{"formula": "Ca3CuGa3Ge2", "sg": "P-62m", "xc": "ML-r2SCAN meta-GGA", "least unscreened plasma energy over polarisations [eV]": 3.09}
{"formula": "BaNiPdPt", "sg": "R3m", "xc": "ML-r2SCAN meta-GGA", "least unscreened plasma energy over polarisations [eV]": 1.31}
{"formula": "NbO5Ti6", "sg": "Immm", "xc": "ML-r2SCAN meta-GGA", "least unscreened plasma energy over polarisations [eV]": 2.34}
{"formula": "Mo2Pt7Rh5Sn2", "sg": "P4_2/mcm", "xc": "ML-r2SCAN meta-GGA", "least unscreened plasma energy over polarisations [eV]": 2.42}
{"formula": "Ti2WP2", "sg": "P4/mbm", "xc": "ML-r2SCAN meta-GGA", "least unscreened plasma energy over polarisations [eV]": 4.43}
{"formula": "WZnNi2", "sg": "I-4m2", "xc": "ML-r2SCAN meta-GGA", "least unscreened plasma energy over polarisations [eV]": 3.26}
{"formula": "CeFe2Ge2", "sg": "I4/mmm", "xc": "ML-r2SCAN meta-GGA", "least unscreened plasma energy over polarisations [eV]": 2.31}
{"formula": "HfTi7GaCuSn", "sg": "P-6m2", "xc": "ML-r2SCAN meta-GGA", "least unscreened plasma energy over polarisations [eV]": 1.34}
{"formula": "Y6MgAu5", "sg": "Immm", "xc": "ML-r2SCAN meta-GGA", "least unscreened plasma energy over polarisations [eV]": 3.37}
{"formula": "Ir2Ni2OsPd4Y12", "sg": "I4/mmm", "xc": "ML-r2SCAN meta-GGA", "least unscreened plasma energy over polarisations [eV]": 2.83}
{"formula": "Zn7Ga10NiMo2", "sg": "P4/mmm", "xc": "ML-r2SCAN meta-GGA", "least unscreened plasma energy over polarisations [eV]": 3.00}
{"formula": "Zr2Ir2Bi", "sg": "P4/mbm", "xc": "ML-r2SCAN meta-GGA", "least unscreened plasma energy over polarisations [eV]": 3.67}
{"formula": "ScGe", "sg": "Cmc21", "xc": "ML-r2SCAN meta-GGA", "least unscreened plasma energy over polarisations [eV]": 2.12}
{"formula": "Mg4Pd7Pt", "sg": "P4/nmm", "xc": "ML-r2SCAN meta-GGA", "least unscreened plasma energy over polarisations [eV]": 4.09}
{"formula": "Hg6SnTi", "sg": "P4/mmm", "xc": "ML-r2SCAN meta-GGA", "least unscreened plasma energy over polarisations [eV]": 4.06}
{"formula": "B2C4Mg3Ti12", "sg": "P-1", "xc": "ML-r2SCAN meta-GGA", "least unscreened plasma energy over polarisations [eV]": 1.48}
{"formula": "Rh4Si", "sg": "R-3m", "xc": "ML-r2SCAN meta-GGA", "least unscreened plasma energy over polarisations [eV]": 4.58}
{"formula": "Tl4TeF3", "sg": "I4/mmm", "xc": "ML-r2SCAN meta-GGA", "least unscreened plasma energy over polarisations [eV]": 1.46}
{"formula": "InNi12Sc8Y", "sg": "Pmm2", "xc": "ML-r2SCAN meta-GGA", "least unscreened plasma energy over polarisations [eV]": 2.79}
{"formula": "FeScTi", "sg": "Cmcm", "xc": "ML-r2SCAN meta-GGA", "least unscreened plasma energy over polarisations [eV]": 2.42}
{"formula": "AgAl2Pt4Zn", "sg": "R-3m", "xc": "ML-r2SCAN meta-GGA", "least unscreened plasma energy over polarisations [eV]": 6.37}
{"formula": "CaCuSn2P2Ir3", "sg": "I-4m2", "xc": "ML-r2SCAN meta-GGA", "least unscreened plasma energy over polarisations [eV]": 2.46}
{"formula": "GeLi2MgSr", "sg": "C2", "xc": "ML-r2SCAN meta-GGA", "least unscreened plasma energy over polarisations [eV]": 1.47}
{"formula": "Ca2Rh2Sn", "sg": "C2/c", "xc": "ML-r2SCAN meta-GGA", "least unscreened plasma energy over polarisations [eV]": 2.10}
{"formula": "Ge3Pd3Sc2", "sg": "Cmmm", "xc": "ML-r²SCAN+rVV10", "least unscreened plasma energy over polarisations [eV]": 2.91}
{"formula": "La2ZrGa7", "sg": "P-4m2", "xc": "ML-r2SCAN meta-GGA", "least unscreened plasma energy over polarisations [eV]": 2.43}
{"formula": "ScSn4Sr2Zn3", "sg": "P-4m2", "xc": "ML-r2SCAN meta-GGA", "least unscreened plasma energy over polarisations [eV]": 1.02}
{"formula": "Au2Pd3Ti", "sg": "Cmme", "xc": "ML-r2SCAN meta-GGA", "least unscreened plasma energy over polarisations [eV]": 2.87}
{"formula": "Al2Au2Ca", "sg": "I4/mmm", "xc": "ML-r2SCAN meta-GGA", "least unscreened plasma energy over polarisations [eV]": 5.27}
{"formula": "BiPt2Sc2", "sg": "P4/mbm", "xc": "ML-r2SCAN meta-GGA", "least unscreened plasma energy over polarisations [eV]": 3.75}
{"formula": "COS2Zr4", "sg": "P2/m", "xc": "ML-r2SCAN meta-GGA", "least unscreened plasma energy over polarisations [eV]": 2.74}
{"formula": "La6Ni5", "sg": "Immm", "xc": "ML-r2SCAN meta-GGA", "least unscreened plasma energy over polarisations [eV]": 2.61}